Estimates, from a fitted model

Columns: ML-estimated elastic constant C11 [GPa]; ML-estimated thermal conductivity [W/(cm K)]
Er0.75Ce0.25 | 65 0.08
Rb5Mn2F9 | 75 0.015
Hf0.87Y0.13O1.909 | 380 0.026
CrPd2 | 234 0.33
Fe0.43Mn0.57 | 164 0.12
MoC | 618 1.3
Rh2Mn1.77Sb0.23 | 242 0.18
BaMgTbCuO5 | 225 0.026
MoNbTa0.06V0.94 | 332 0.47
AuSi | 152 0.34
Co2O3 | 387 0.17
ScFeF6 | 51 0.039
ordered K0.5Cs0.5Cl | 37.9 0.014
SeF6 (space group Im-3m, No. 229) | 8.0 0.015
SbI5 | 14.5 0.0049
NiVF2 | 155 0.042